Approximate values from a learned model for known or invented materials (not first-principles results).

When a neutral missing W atom in VWSn (No. 139) (W-rich) is calculated with ML-DFT (r2SCAN), the formation enthalpy is 2.2 eV.
When AcOsH5 (0 0 1) (No. 63) (from the bulk band edges) is calculated with ML-hybrid DFT (HSE06), the valence band maximum below the vacuum level is 4.6 eV.